ML-r²SCAN with HSE06 band edges gives the Ti_Be defect in BeTiN2 [P4/nmm] (at the defect's most favorable μ limit) (remark: further charges may be stable) a formation energy for EF in the middle of the band gap of -0.5 eV.